# A fitted model's guesses for materials that may not exist (not calculations)

When a-Al0.76Y0.17Si0.07O1.535 is calculated with ML-DFT (r2SCAN) (remark: a learned potential made the glass), the zero-frequency dielectric constant is 9.8.

When amorphous Zn46In28Sn20Al6 oxide is calculated with ML-DFT (r2SCAN) (remark: a learned potential made the glass), the zero-frequency dielectric constant is 14.5.

We ran ML-DFT (r2SCAN) on a-Lu0.67Ge0.33O1.665 (remark: a learned potential made the glass) and found that its zero-frequency dielectric constant is 13.2.

We ran ML-DFT (r2SCAN) on amorphous In73Ga11Sn10Zn6 oxide (remark: a learned potential made the glass) and found that its zero-frequency dielectric constant is 15.6.

When amorphous Y54La46 oxide is calculated with ML-DFT (r2SCAN) (remark: a learned potential made the glass), the zero-frequency dielectric constant is 21.8.

When amorphous Al96Si4 oxide is calculated with ML-DFT (r2SCAN) (remark: a learned potential made the glass), the zero-frequency dielectric constant is 8.4.

We ran ML-DFT (r2SCAN) on a-La0.73Al0.13Mg0.1B0.04O1.45 (remark: a learned potential made the glass) and found that its zero-frequency dielectric constant is 22.8.

We ran ML-DFT (r2SCAN) on amorphous Ca76Ti24 oxide (remark: a learned potential made the glass) and found that its zero-frequency dielectric constant is 15.1.

When amorphous Al66Hf19Y15 oxide is calculated with ML-DFT (r2SCAN) (remark: a learned potential made the glass), the zero-frequency dielectric constant is 12.1.

We ran ML-DFT (r2SCAN) on amorphous Fe87Al13 oxide (remark: a learned potential made the glass) and found that its zero-frequency dielectric constant is 14.3.

We ran ML-DFT (r2SCAN) on a-Zr0.73Ti0.18Si0.09O2 (remark: a learned potential made the glass) and found that its zero-frequency dielectric constant is 22.0.

We ran ML-DFT (r2SCAN) on a-As15Ge35S35Se15 (remark: a learned potential made the glass) and found that its zero-frequency dielectric constant is 11.7.